# Properties predicted by machine learning for real and hypothetical materials (not calculations)

Within ML-r2SCAN, Fe6GeO8 in R-3 is found to have a stabilisation energy of the hole polaron of 267 meV.
Pd6AuGa9Te2 in P-4m2 was studied in ML-r2SCAN+rVV10, where its D(EF) equals 0.307 per eV per atom.
Within ML-r2SCAN, Pt4Pd3 in R-3 is found to have a second-order elastic constant C11 of 321 GPa.
Within ML-r2SCAN, GeBrF in P212121 is found to have a valence-band separation Ev1 − Ev2 of 0.026 eV.